Machine-learning estimates for known or invented materials.

formula & space group & theory & estimated energy gap [eV] \\
\hline
orthorhombic PtRuCrW & Pmmm & ML-r²SCAN & 0.0 \\